Estimated by a model fitted to DFT

- diamond-cubic Ge (space group Fd3̄m), Fᵢ–Cuᵢ pair: ML-HSE06 binding energy of the complex (neutral defects, energy released on pairing) 1.21 eV
- ZB GaAs, Nb_Ga–Cu_Ga pair: ML-predicted HSE06 binding energy of the complex ((Cu_Ga-Nb_Ga)[0] from Cu_Ga[-] + Nb_Ga[+], energy released on pairing) 1 eV
- 4H-SiC, Sn_Si–Cl_C pair: ML-predicted HSE06 binding energy of the complex ((Cl_C-Sn_Si)[3+] from Cl_C[3+] + Sn_Si[0], energy released on pairing) 0.02 eV
- β-Ga₂O₃, N_O–Lu_Ga pair: surrogate HSE06 binding energy of the complex (Fermi level in the middle of the gap, energy released on pairing) -0.43 eV
- wurtzite AlN (space group P63mc), C on Al's site next to Sc on Al's site: ML-predicted HSE06 binding energy of the complex (Fermi level at the conduction band minimum, energy released on pairing) 0.81 eV
- theta-Al₂O₃ (space group C2/m), Si_Al–Be_Al pair: ML-HSE06 binding energy of the complex ((Be_Al-Si_Al)[0] from Be_Al[-] + Si_Al[+], energy released on pairing) 0.58 eV
- monoclinic HfZrO₄ (space group Pc), Mn_Zr–C_Zr pair, ordered arrangement of the alloy atoms: surrogate HSE06 binding energy of the complex ((C_Zr-Mn_Zr)[3-] from C_Zr[-] + Mn_Zr[2-], energy released on pairing) 0.65 eV
- baddeleyite-type HfO₂, Feᵢ–Mg_Hf pair: ML-predicted HSE06 binding energy of the complex (Fermi level in the middle of the gap, energy released on pairing) 1.41 eV
- zinc-blende SiGe (space group F4̄3m), V_Si–Re_Ge pair, ordered arrangement of the alloy atoms: ML-estimated HSE06 binding energy of the complex ((Re_Ge-V_Si)[0] from Re_Ge[+] + V_Si[-], energy released on pairing) 2.42 eV
- monoclinic InGaZnO₄ (space group P2/m), V_Ga–S_O pair, ordered arrangement of the alloy atoms: ML-predicted HSE06 binding energy of the complex ((S_O-V_Ga)[3+] from S_O[3+] + V_Ga[0], energy released on pairing) 6.36 eV
- α-GaN, Beᵢ–Cl_N pair: ML-HSE06 binding energy of the complex ((Cl_N-Beᵢ)[0] from Cl_N[0] + Beᵢ[2+] + 2 e⁻, energy released on pairing) 0.58 eV
- h-BN, Naᵢ–I_N pair: ML-predicted HSE06 binding energy of the complex ((I_N-Naᵢ)[+] from I_N[0] + Naᵢ[+], energy released on pairing) 1.57 eV
- rutile TiO₂ (space group P4₂/mnm), Ca_Ti–Ag_Ti pair: surrogate HSE06 binding energy of the complex ((Ag_Ti-Ca_Ti)[-] from Ag_Ti[-] + Ca_Ti[0], energy released on pairing) 0.62 eV
- 2H-MoS₂ (space group P6₃/mmc), Hf_Mo–Hf_Mo pair: ML-HSE06 binding energy of the complex ((Hf_Mo-Hf_Mo)[2-] from Hf_Mo[-] + Hf_Mo[-], energy released on pairing) 0.06 eV